Approximate values: calculated results with some random noise added.

For a system consisting of the Ga_Zn–V_O center in InGaZnO4 (P2/m, an ordered alloy), the approximate PBE0 (+/3+) level relative to the valence band maximum is 2.1 eV.
When the Cl_C–O_i center in 4H-SiC is treated with approximate r2SCAN, the binding energy of the complex (Cl_C[+] + O_i[2-] → (Cl_C–O_i)[-], positive = bound) is about 2.1 eV.
Checked the approximate HSE06 partition energy in Si0.75Ge0.25 relative to Si for Sb in place of Ge or Si at the interface of Si0.75Ge0.25 on Si(001) (1.69×10¹⁴ per cm²) (remark: the alloy is an ordered stand-in) and got 0.0 eV.
We consider Ca on Hf's site next to La on Hf's site in monoclinic HfO2 (P21/c) (remark: the host may rearrange around Ca_Hf–La_Hf(-1); the host may rearrange around Ca_Hf(0)), for which the approximate r2SCAN binding energy of the complex (Ca_Hf[0] + La_Hf[-] → (Ca_Hf–La_Hf)[-], positive = bound) is 1.2 eV.
The valence-band offset (Al0.3125Ga0.6875Sb minus GaSb) for the interface of Ga0.6875Al0.3125Sb with GaSb, (110) orientation, at the in-plane lattice constant of GaSb, according to approximate HSE06 with spin–orbit coupling, is -0.4 eV.
[approximate r2SCAN] The formation energy of a vacancy for Ru migration by the vacancy mechanism in Pt (Fm-3m, fcc, on Pt's site, paired with a vacancy of Pt) (remark: The final single points moved r2SCAN's barrier by -0.27 eV, so it depends on the k-points, or on which electronic state a run finds) is 1.30 eV.
For rutile-type GeO2(110) covered by Cu3Au(111) (remark: this method failed a lab check: a work of adhesion's change between two substrates), the ideal work of separation (W_sep) expected from approximate r2SCAN+rVV10 is 1.2 J/m2.
For Fddd TiSi2(010) on I4/mcm CuAl2(110), the approximate r2SCAN+rVV10 separation work is about 2.51 J/m2.
We consider the Cd_In–V_In center in zinc-blende InP (F-43m) (remark: Cd_In–v_In can rearrange into a lower defect), for which the approximate HSE06 metastable (3-/2-) level's depth below the conduction band minimum is 0.52 eV.
